Estimated by a model fitted to DFT

theta-Al2O3, Y in place of one Al atom beside a Si atom occupying an O site; ML-estimated HSE06 (remark: shallow levels aren't counted); +4/+2 level, VBM-referenced 1.99 eV
α-quartz SiO2, V_Si-H_i pair; ML-predicted HSE06 (remark: shallow levels aren't counted); ε(0/-1) referenced to the valence band edge 3.12 eV
fluorite CeO2, lanthanum in place of one cerium atom beside a C_Ce substitution; ML-predicted HSE06 (remark: shallow levels aren't counted); E(-1/-3) − E_VBM 3.12 eV
diamond, chlorine in place of one carbon atom next to a nitrogen atom occupying a carbon site; ML-HSE06 (remark: shallow levels aren't counted); thermodynamic -1/-2 level above the valence band 5.07 eV
silicon, one Ag atom in place of a host Si atom with As substituting for Si as its nearest neighbour; ML-predicted HSE06 (remark: shallow levels aren't counted); thermodynamic charge transition level (0/-1) from the valence band 0.83 eV
CaF2 [Fm-3m], diffusing Sn interstitials with charge 0, fluorite-type; estimated r2SCAN; hopping barrier for long-range diffusion 0.79 eV
ZnS [F-43m], migration of interstitial Pd, zinc-blende, charge +1; surrogate r2SCAN; energy barrier for diffusion (excluding formation) 0.32 eV
TaN [P-6m2], Hf substituting Ta and migrating via a Ta vacancy, WC-type; ML-estimated r2SCAN; migration barrier 4.21 eV